# Surrogate-model predictions for materials that may not exist (not simulated directly)

ML-r2SCAN predicts that LaTeSi2 (Cmcm) has a resistivity at 300 K of 33.5 μΩ cm.
ML-r2SCAN gives Nb in an hcp Co matrix (T = 650 K) a free energy of segregation to grain boundaries of -0.49 eV.
ML-r2SCAN+rVV10 gives the iridium monosilicide (101)/cubic strontium zirconate (110) interface (remark: this method failed a lab check) a work of separation of 1.76 J/m².
ML-r2SCAN+U predicts that monoclinic In3Mn2Li5O10 (C2/c) has a shear modulus of 61 GPa.